Output of a DFT surrogate for materials that may not exist (not calculations):

ML-r2SCAN+rVV10 gives In2CuP2O (C2/m) an energy of formation of -0.58 eV per atom. ML-r2SCAN meta-GGA gives LaZn2GeN (I4/mmm) an energy of formation of -0.67 eV per atom. ML-r2SCAN+rVV10 predicts that RbGaSe3 (R-3) has an energy of formation of -0.81 eV per atom. ML-r2SCAN meta-GGA predicts that BaMgSe2 (R-3m) has an energy of formation of -1.80 eV per atom. ML-r2SCAN meta-GGA gives AcTiRuO6 (P-31c) an energy of formation of -2.66 eV per atom. ML-r2SCAN meta-GGA predicts that Al2LaIr6 (Immm) has an energy of formation of -0.61 eV per atom. ML-r2SCAN meta-GGA predicts that YNi3RhF12 (P21) has an energy of formation of -2.63 eV per atom. ML-r2SCAN meta-GGA predicts that KTl2F7 (Cmmm) has an energy of formation of -2.24 eV per atom. ML-r2SCAN+rVV10 predicts that Cs3Rb2NaCu3Cl12 (P21/m) has an energy of formation of -1.68 eV per atom. ML-r2SCAN meta-GGA gives LiCaScMg3N4 (P1) an energy of formation of -1.12 eV per atom. ML-r2SCAN meta-GGA predicts that YZrRe2Ir2 (P3m1) has an energy of formation of -0.58 eV per atom. ML-r2SCAN meta-GGA predicts that Sc8O5N (P4/mmm) has an energy of formation of -2.56 eV per atom.